About these data: all values are estimated by a machine-learned model of the named method and are neither calculated nor measured. Some random noise has been added.

If you need the Eb for neutral pair from neutral constituents (positive if bound) for N on Ge's site next to interstitial W in diamond-cubic Ge (Fd-3m), surrogate HSE06 gives about 3.5 eV.
The value we adopt for the surrogate HSE06 pair binding energy (positive if bound) for neutral defects of a pair made of the O interstitial and the Ti interstitial in gallium antimonide GaSb is 1.81 eV.
The surrogate r²SCAN functional places the film-substrate work of separation (including relaxation, with the impurity remaining on the surface where it is more stable) for Bi(0001) on Ta2C(01-12) with 6.6 atoms of S per square nanometre trapped beneath the film (remark: not checked against measurements) at 0.0 J m-2.
Density functional theory with surrogate r2SCAN+rVV10 puts the relaxed work of separation (cost per unit area of detaching the film, with the impurity on the more favourable face) for an overlayer of Ag(111) on La2SiO5(-101) with S at a coverage of 0.60 ML at the buried interface (remark: this method failed a lab check: a work of adhesion's change between two substrates) at 0.58 J m-2.
The surrogate HSE06 functional places the association energy (neutral pair from neutral constituents, energy cost of separating the pair) for the C-Se pair (C_i–Se_Ge) in α-germanium at about 1.75 eV.
Surrogate HSE06 puts the binding energy for neutral pair from neutral constituents (energy released on pairing) for As on Si's site next to Be on Si's site in diamond cubic Si (Fd-3m) at 1.9 eV.
With the surrogate r²SCAN functional, the interface segregation energy for one Ag atom in an interstitial position located at the SiGe(110)/TaB2 boundary (remark: an idealized interface) works out to -1.7 eV.
We report the surrogate HSE06 interstitial trapping energy for diamond-cubic Ge (Fd-3m) containing Pd at an interstitial site attached to a vacancy decorated with four In on adjacent substitutional sites (remark: all defects neutral) as 1.8 eV.
Entry for the Mo2B/Si(100) heterointerface hosting Cr at an interstitial site (remark: an idealized interface): surrogate r²SCAN interfacial dopant segregation energy = -2.33 eV.
Checked the surrogate HSE06 binding energy (positive if they attract) (between neutral defects) for the Ag_Ge-Se_Ge complex in Ge and got 1.9 eV.
The short answer is that the surrogate r2SCAN+rVV10 work of separation for the interface between NiAl(110) and WB(110) containing C at an areal density of 5.4 nm^-2 (remark: this method has passed no lab check, and failed one on pairs that react) is about 3.0 J m-2.
Our surrogate r2SCAN+rVV10 estimate of the relaxed separation energy per unit area for NiAl(110)/Sc2O3(110) with 7.3e14 Mg atoms per square centimetre between film and substrate (remark: this method failed a lab check: a work of adhesion's change between two substrates) is about 1.86 J m-2.
Using surrogate HSE06, we find that the binding energy of the complex for neutral defects (energy cost of separating the pair) for a pair made of interstitial Fe and Bi at a substitutional site in Ge is 0.34 eV.
The surrogate r2SCAN+rVV10 data give the work of separation (relaxed separated slabs minus the joined interface, per unit area, with the impurity on its preferred side) for a film of Cu(001) on CoSi(110) with an amount of Mn equivalent to 0.78 ML at the interface (remark: this method has passed no lab check, and failed one on pairs that react) as 3.9 J m-2.
We consider a vacant germanium site paired with a beryllium atom occupying a germanium lattice site in rutile GeO2, for which the surrogate HSE06 binding energy (positive if they attract) (between neutral defects) is -0.69 eV.
Our surrogate HSE06 estimate of the complex binding energy (neutral pair from neutral constituents, > 0 is attractive) for the Na_i–Li_Ge center in zinc-blende SiGe (ordered alloy phase) is 2.2 eV.
Surrogate r2SCAN+rVV10 relaxed separation work (lower of the values for leaving the impurity on the film or on the substrate) for a film of Ag(111) on YB6(111) with Mn at an areal density of 13.8 nm^-2 at the interface (remark: this method has passed no lab check, and failed one on pairs that react): about 2.9 J m-2.
Note that the surrogate r2SCAN+rVV10 relaxed interfacial work of separation for Rh(001) deposited over 5.2 F atoms per square nanometre on B-terminated NbB2(0001) (remark: this method has passed no lab check, and failed one on pairs that react) is 1.9 J m-2.
